Estimates, from a fitted model

Table. ML-estimated band-gap energy [electron volts].
K$_{2}$Cd(SnO$_{3}$)$_{2}$: 3.31
Sr$_{2}$Ta$_{2}$O$_{6.97}$Br$_{0.03}$: 4.23
MnHgTe$_{2}$: 0.82
Cu8SiS4.2O1.8: 1.75
N2O11PbV2: 2.53
Al3Nd4O12Sm: 5.70
Cu$_{1.927}$Cs$_{0.123}$Mn$_{0.98}$Sn$_{0.99}$Se$_{4}$: 1.22
SrY$_{2}$CuO$_{5}$: 2.29
Li3SbS4: 2.83
NaBiSeO: 1.09
MgAg$_{2}$SiSe$_{4}$: 2.50
Nb4GaSe2.4S5.6: 0.13
Li1.6MnCu0.4SiTe4: 1.52
Mg0.99La0.01S (C2/c): 5.21
Yb$_{2}$MgMnO$_{6}$: 2.04
ordered Zn$_{0.5}$Hg$_{0.5}$O: 2.40